A fitted model's guesses for materials that may not exist (not first-principles results):

amorphous Ge9Sb6Te85 by ML-r2SCAN+D3 (remark: a learned potential made the glass) → energy of formation 0.09 eV atom⁻¹